Rough figures, taken from calculations and perturbed at random

polar orthorhombic HfO2, C_O substitutional defect in the first coordination shell of a single O vacancy | approximate HSE06 | binding energy (attraction positive) for C_O(0) + v_O(+2) → C_O–v_O(+2): 1.47 eV
4H-SiC, C on Si's site next to Sc on Si's site | approximate HSE06 | pair binding energy at total charge +1: 0.78 eV